ZrPd3B4 [No. 176]; ML-r2SCAN (remark: without LO-TO splitting); maximum zone-center phonon frequency (no LO-TO splitting): 861 1/cm